ML estimates for materials that may not exist (not simulated directly)

With ML-r2SCAN and r2SCAN+rVV10, we obtain for rhombohedral Bi2SnS4 (R-3m) an εs of 123.

Calculations on the interface between Sn (100) and NaF (110) (rock salt type) with ML-r2SCAN+rVV10 with HSE06 band edges yield an electron injection barrier of 3.46 eV.

With ML-r2SCAN+rVV10, we obtain for CaMgPdSn (F-43m) a formation enthalpy of -0.56 eV atom⁻¹.

Calculations on tetragonal Ba11Nd2Nb14O42 (P-421m) with ML-PBEsol (remark: 4f levels left out) yield a predicted band-gap energy of 0.00 eV.

With ML-HSE06, we obtain for a monoclinic Sr3Pr4O9(11-2) slab (C2/m) (from the bulk band edges) (remark: 4f levels left out) a VBM depth below vacuum of 5.21 eV.

Calculations on the interface between Ru (0001) and Ti-terminated Ti2GaC (0001) (211 MAX type) with ML-r2SCAN+rVV10 (remark: this method failed a lab check) yield an interfacial cleavage energy of 5.82 J/m2.

Calculations on Pt3Sn(111) on LiCl(001) (rock salt structure) with ML-r2SCAN+rVV10 (remark: this method failed a lab check) yield an interfacial cleavage energy of 0.41 J/m2.

Calculations on Pd on N-terminated diamond(110) with ML-r2SCAN yield a γ_int of 4.90 J/m2.

Calculations on Mg3Ga2Te6 (R3) with ML-r2SCAN+rVV10 yield a mean κ_lat at room temperature with no phonon–isotope scattering (r2SCAN phonon BTE) of 2.86 W/(m·K).

With ML-r2SCAN+rVV10, we obtain for a dilute Ge solute in Mg (R-3m) an enthalpy of dissolution of the solute from its elemental form of -0.20 eV.

Calculations on aeschynite-type calcium metatantalate with ML-HSE06, on the structure from r2SCAN yield an ε∞ (HSE06) of 4.26.

Calculations on triclinic AgHgSbS3 (P-1) with ML-r2SCAN and r2SCAN+rVV10 yield an εs of 18.1.

Calculations on amorphous Ta55Sc34Mo8La3 oxide with ML-r2SCAN with HSE06's shift (remark: a learned potential made the glass; this method failed a lab check) yield a predicted Tauc-plot optical bandgap of 4.38 eV.

Calculations on a monoclinic BiTa3O9(001) slab (P21/m) (from the bulk band edges) with ML-HSE06 yield a VBM depth below vacuum of 7.36 eV.

With ML-r2SCAN+rVV10 with HSE06 band edges, we obtain for the interface between Ag (001) and LiGaO2 (100) (β-NaFeO2 type) an electron injection barrier of 2.03 eV.

With ML-r2SCAN+rVV10, we obtain for K2SnTe2S (P-1) a predicted band-gap energy of 1.69 eV.

Calculations on a-SiO2/a-HfO2 (oxide layer: 75% Rb + 25% Sc) with ML-r2SCAN (remark: a learned potential made the glass; this method failed a lab check; the HfO2 is largely crystalline) yield a shift in threshold voltage of -1.669 V.

Calculations on amorphous Si22Sr6.7Ca5.2Zr3.4O62.7 with ML-r2SCAN (remark: a learned potential made the glass) yield a static relative permittivity εr of 8.2.

With ML-r2SCAN, we obtain for Ho2CrMn (P21/m) (remark: 4f levels left out) a predicted band-gap energy of 0.00 eV.

Calculations on tetragonal Sr3Sb (P42/n) with ML-PBEsol yield a modulus of rigidity of 12.9 GPa.

Calculations on the neutral O vacancy (VO) in rhombohedral CsBa7Ir12O38 (R3) (O-rich chemical potentials) with ML-r2SCAN yield a formation energy E_f of 0.09 eV.

Calculations on Ti6Sn2Pd2Rh5 (Immm) with ML-r2SCAN yield a formation enthalpy of -0.69 eV atom⁻¹.

Calculations on amorphous B27.8Si8.9Sr1.9O61.4 with ML-r2SCAN (remark: a learned potential made the glass) yield a static relative permittivity εr of 4.13.

With ML-r2SCAN, we obtain for triclinic C16H19NO3S (P1) (temperature: 300) a mean κ_lat at room temperature with no phonon–isotope scattering (r2SCAN phonon BTE) of 1.36 W/(m·K).